Ni4PtSeS4 (space group P2/m), (001) surface by ML-r2SCAN => E_surf 0.45 J/m2
MnAlSi (space group P213), (520) surface by ML-r2SCAN => E_surf 1.75 J/m2
Ba3O7Ta2 (116) (space group I4/mmm) by ML-r2SCAN => E_surf 0.94 J/m2
AlInV4 (111) (space group P4/mmm) by ML-r2SCAN => E_surf 2.01 J/m2
ErHgRh (20-1) (space group C2/m) by ML-r2SCAN => E_surf 1.06 J/m2
NbF3 (space group Cmmm), (010) surface by ML-r2SCAN => E_surf 0.31 J/m2
CdHfIn2P4 (100) (space group I-4) by ML-r2SCAN => E_surf 0.83 J/m2
Ac4Zr5 (space group C2/c), (100) surface by ML-r2SCAN => E_surf 0.79 J/m2
Ba6La2O18Ta3Tl (10-12) (space group P-3) by ML-r2SCAN => E_surf 1.00 J/m2
Zn3SnO5 (space group Pmc21), (012) surface by ML-r²SCAN+rVV10 => E_surf 1.34 J/m2
CsGaK4O4 (001) (space group Pbca) by ML-r2SCAN => E_surf 0.38 J/m2
Ba3P4Sn2 (10-1) (space group P2_1/c) by ML-r²SCAN+rVV10 => E_surf 0.62 J/m2